At the ML-hybrid DFT (HSE06) level, monoclinic LiNb₃O₈ (space group Cm, no. 8) shows an estimated band-gap energy of 4.05 eV. According to ML-DFT (r2SCAN), Mg2AlZn3Ge2Rh (space group C2/m) has an estimated band-gap energy of 0.00 eV. According to ML-r2SCAN+rVV10, bilayer OsOI₂ (remark: this method failed a lab check) has an interlayer separation energy of 0.296 J/m2. At the ML-hybrid DFT (HSE06) level, monoclinic Al₇H₇PtO₁₆ (space group C2/m, no. 12) shows a high-frequency dielectric constant of 3.10. According to ML-HSE06 + SOC, the interface of Hg₀.₆₂₅Zn₀.₃₇₅S₀.₈₁₂₅Te₀.₁₈₇₅ with Zn₀.₈₁₂₅Cd₀.₁₈₇₅Se, (001) orientation, at the in-plane lattice constant of Zn₀.₈₇₅Cd₀.₁₂₅Se (remark: this method failed a lab check) has a VBO (Hg₀.₆₂₅Zn₀.₃₇₅S₀.₈₁₂₅Te₀.₁₈₇₅ relative to Zn₀.₈₁₂₅Cd₀.₁₈₇₅Se) of 0.26 eV. At the ML-DFT (r2SCAN) level, tetragonal CaFeAu₂In (space group I-4m2, no. 119) shows an incompressibility of 80 GPa. According to ML-hybrid DFT (HSE06), the (201) surface plane of orthorhombic MnScTiO₅ (space group Pnma, no. 62) (from the bulk band edges) has an ionization energy of 7.12 eV. According to an ML model of the study of a defect (r2SCAN+rVV10, against HSE06's band edges), interstitial boron in tetragonal CaSiP₂ (space group I-42d, no. 122) (remark: further charges may be stable) has a defect formation energy for a midgap Fermi level, minimized over the allowed atomic chemical potentials of 2.87 eV. According to ML-DFT (r2SCAN), hexagonal Ti₄Al₃C₄ (space group P-6m2, no. 187) has an estimated band-gap energy of 0.00 eV. According to ML-DFT (r2SCAN), hexagonal Cs₂AcF₆ (space group P-62m, no. 189) (remark: without LO-TO splitting) has a highest-frequency Γ mode without LO–TO splitting of 366 cm⁻¹. According to ML-r2SCAN+rVV10, tetragonal Rb₂CeBiTe₈ (space group P4/nbm, no. 125) has a heat of formation of -0.82 eV atom⁻¹. At the ML-RPBE level, the (021) surface plane of orthorhombic Ti₁₅Co₃Ni₃Ir₇Pd₁₂ (space group Pmm2, no. 25) shows an oxygen adsorption energy calculated with the RPBE functional of -1.61 eV. According to ML-r2SCAN+rVV10 with HSE06 band edges, P6₃/mmc WSe₂ (0001) with a P4₂/nmc HfO₂ (100) overlayer has a VBO (HfO₂ relative to WSe₂) of -1.81 eV. According to ML-r2SCAN+rVV10, orthorhombic Li₂PaSe₃ (space group Immm, no. 71) has a heat of formation of -1.56 eV atom⁻¹. At the ML-hybrid DFT (HSE06) level, rhombohedral Ba₃ScRuO₆ (space group R-3c, no. 167) shows an estimated band-gap energy of 1.90 eV. According to ML-r2SCAN and r2SCAN+rVV10, InAl7Sb8 (space group P-3) has a high-frequency dielectric constant of 10.8.